1. Cs₂SiSe₃ [C2/m], (101)-oriented surface, from the bulk band edges: ML-hybrid DFT (HSE06) ionization potential 4.8 eV
2. Rb₂Sn₃Br₈ [C2/m]: ML-r2SCAN+rVV10 energy of formation -1.2 eV per atom
3. Zn₆Ag₅B₄Pd₅ [P-3m1]: ML-DFT (r2SCAN) shear modulus 38 GPa
4. Mg in Cu at 700 K: ML-DFT (r2SCAN) free energy of segregation to grain boundaries -0.5 eV
5. PbCu₂(SeO₃)₃ [P-1]: ML-r2SCAN+U predicted band gap 2.0 eV
6. ordered ZnSi₀.₅Sn₀.₅Ag₂Se₄ [I-4]: ML-DFT (r2SCAN) electronic permittivity 7.9
7. melt-quenched amorphous Hf₀.₇Mg₀.₃O₁.₃₈₉N₀.₂₀₈: ML-r2SCAN with HSE06's shift (remark: a learned potential made the glass; this method failed a lab check) predicted Tauc gap 4.3 eV
8. ML WSi₂N₄/Co(10-10) interface: ML-r2SCAN+rVV10 unrelaxed work of separation 0.5 J/m²